ML-DFT-r2SCAN predicts that the (112) facet of Sr$_{5}$O$_{4}$Te (Cmmm) (from the bulk band edges) has an ionization potential of 3.3 eV.